Approximate values: calculated results with some random noise added.

For the strongest segregation energy of the Ru(Sb) alloy at 500 K, approximate DFT (r2SCAN) yields -0.93 eV.
Note on Sn solute in hcp Co at 700 K: strongest segregation energy with approximate DFT (r2SCAN) is about -0.7 eV.
For a system consisting of the Ta(Pd) alloy at 600 K, the approximate DFT (r2SCAN) strongest segregation energy is about -0.5 eV.
The approximate DFT (r2SCAN) strongest segregation energy for Zr in Au at 450 K is about -0.3 eV.
In this work, the strongest segregation energy for the Ti(Pd) alloy at 600 K at the approximate DFT (r2SCAN) level is -0.29 eV.
Density functional theory with approximate DFT (r2SCAN) puts the strongest segregation energy for the Ti(Se) alloy at 900 K at about -0.6 eV.
For the Al(Hf) alloy at 650 K, the approximate DFT (r2SCAN) strongest segregation energy is about -0.3 eV.
